## film of Co3Al on ZrO2, with 4.5 O/nm² at the interface
ML-r2SCAN meta-GGA results
remark: a learned potential made the glass; this method failed a lab check
Φ_m,eff: 4.3 eV

## MoTe2 monolayer/Ta2Se
ML-r²SCAN+rVV10 with HSE06 band edges results
remark: this method failed a lab check
n-type Schottky barrier height: 0.3 eV

## cubic calcium oxide (#225), Ca diffusing interstitially, ion charge: 2, path: the easiest
ML-r²SCAN on a learned potential's paths results
migration energy ΔE_m: 0.8 eV

## orthorhombic Sr3La3AlGaPd2 (#35)
ML-r2SCAN meta-GGA results
Drude plasma frequency: 1.8 eV

## amorphous La4Te50In46
ML-r²SCAN with HSE06's shift results
remark: a learned potential made the glass; this method failed a lab check
estimated Tauc bandgap E_g: 0.9 eV

## ScCu2Ga/6H-SiC (000-1) Schottky contact
ML-r²SCAN with HSE06 band edges results
remark: this method failed a lab check
n-type Schottky barrier height: 0.9 eV

## amorphous C19Si81 (2.303 g/cm3)
ML-r²SCAN+rVV10 results
remark: a learned potential made the glass
Young's modulus E: 129 GPa

## tetragonal ScZrZn6 (#139)
ML-r2SCAN meta-GGA results
shear modulus: 45 GPa